Surrogate-model predictions

We ran estimated HSE06 on the Ag_C-Ga_Si complex in 4H-SiC (remark: shallow levels aren't counted) and found that its +1/0 thermodynamic level below the CBM is 2.21 eV.
When Hf substituting for Si directly beside Sc at a site normally held by Si in α-quartz SiO2 is calculated with ML-HSE06 (remark: shallow levels aren't counted), the transition level below conduction band (0/-1) is 5.86 eV.